Within ML-r2SCAN, amorphous Te67La33 oxide (remark: a learned potential made the glass) is found to have a static dielectric constant ε0 of 17.9.
Within ML-r2SCAN, amorphous Hf66Ga28Al6 oxynitride with 8% N (remark: a learned potential made the glass) is found to have a static dielectric constant ε0 of 17.1.
glassy Hf12.1La11.1Zr8Nb3.5O65.4 was studied in ML-r2SCAN (remark: a learned potential made the glass), where its static dielectric constant ε0 equals 22.6.
glassy Ca22.2P10.3Ti3.6B3.6O60.4 was studied in ML-r2SCAN (remark: a learned potential made the glass), where its static dielectric constant ε0 equals 10.6.
glassy Hf28.7Te4.7O66.7 was studied in ML-r2SCAN (remark: a learned potential made the glass), where its static dielectric constant ε0 equals 18.7.
Within ML-r2SCAN, glassy Si27.3Sr9.1O63.6 (remark: a learned potential made the glass) is found to have a static dielectric constant ε0 of 6.39.
glassy La26.2W6.8Hf6.8O34.3N25.9 was studied in ML-r2SCAN (remark: a learned potential made the glass), where its static dielectric constant ε0 equals 24.8.
amorphous Ge58H42 at 2.184 g/cm³ was studied in ML-r2SCAN (remark: a learned potential made the glass), where its static dielectric constant ε0 equals 16.2.